La2Y5In3Ag4Rh5 (#166); ML-r2SCAN meta-GGA; absorptive part of the interband relative permittivity at 0.75 eV 49.4
Nb21S8(100)/TaVO5(010) junction; ML-r2SCAN+rVV10; shortest interatomic distance across the interface 2.01 Å
Th2Cu9Ni3Hg6 (#2); ML-r2SCAN meta-GGA; energy of cohesion 3.23 eV atom⁻¹
Nb5Co4P4 (I4/m); ML-r2SCAN meta-GGA; largest sphere-integrated spin magnetisation 0.97 Bohr magnetons
Zn5Ti3 (#123); ML-r2SCAN meta-GGA; transverse sound velocity 2.83 km s⁻¹
BaTiPt (#129); ML-r2SCAN meta-GGA; elastic anisotropy index Aᵁ 1.68
ScZr5C5 (Cm); ML-r2SCAN meta-GGA; energy of cohesion 7.40 eV atom⁻¹
CuSiO3 (#15), neutral Cu monovacancy, Cu-rich growth conditions; ML-r2SCAN meta-GGA; net magnetic moment change Δμ 1.08 Bohr magnetons